Task: estimate the ML-DFT-r2SCAN result for La2AlGe2 (space group P42/mmc).
Answer: cell volume per atom 24.9 Å³ per atom

Task: estimate the ML-r²SCAN+rVV10 result for C38H32Cl4Si2 (space group P-1).
Answer: cell volume per atom 10.5 Å³ per atom

Q: What does ML-DFT-r2SCAN give for CdBe3Se4 (space group R-3, rhombohedral)?
A: The cell volume per atom is 19.8 Å³ per atom.

Q: What does ML-r²SCAN+rVV10 give for CuMn2SbTe2 (space group P2/m, monoclinic)?
A: The cell volume per atom is 24.3 Å³ per atom.

Task: estimate the ML-r²SCAN+U result for MgHf2O6 (space group Pbcn, orthorhombic).
Answer: cell volume per atom 11.4 Å³ per atom

Task: estimate the ML-DFT-r2SCAN result for Th2Pd2Sb (space group P4/mbm, tetragonal).
Answer: cell volume per atom 23.7 Å³ per atom

Q: What does ML-DFT-r2SCAN give for Ti2IrO6 (space group Pmma, orthorhombic)?
A: The cell volume per atom is 10.4 Å³ per atom.

Task: estimate the ML-DFT-r2SCAN result for KZn10Ni4Pt (space group P1).
Answer: cell volume per atom 15.7 Å³ per atom

Task: estimate the ML-r²SCAN+rVV10 result for BaGe2O6 (space group Cmcm, orthorhombic).
Answer: cell volume per atom 12.4 Å³ per atom

Task: estimate the ML-DFT-r2SCAN result for Zr5Be4Cu2N10 (space group P-1, triclinic).
Answer: cell volume per atom 10.6 Å³ per atom

Task: estimate the ML-r²SCAN+rVV10 result for lanthanum oxysulfate (space group C2/c, monoclinic).
Answer: cell volume per atom 13.4 Å³ per atom

Task: estimate the ML-DFT-r2SCAN result for RbTa2B6 (space group P6/mmm).
Answer: cell volume per atom 11.2 Å³ per atom